ML estimates (not simulated directly).

ML-r2SCAN+rVV10 run on amorphous 84.3SiO2-14.2GeO2-1.5La2O3 (mol%) (remark: a learned potential made the glass) finished: formation energy = -2.81 eV/atom